Machine-learning estimates, not calculations

formula; functional; work of separation [J/m²]
I4_1/amd TiO2 (112) with a R-3 CaSnO3 (10-14) overlayer; surrogate r2SCAN+rVV10; 1.2
Fm-3m NiSi2 (111) with a P6_3/mmc Co (10-11) overlayer; surrogate r2SCAN+rVV10; 3.49
P6_3/mmc Ta3AlC2 (0001) with a Pmmn CuTe (001) overlayer; surrogate r2SCAN+rVV10; 1.72
Pnma PtSi (101) with a P6_3/mcm Zr5Si3 (10-10) overlayer; surrogate r2SCAN+rVV10; 3.8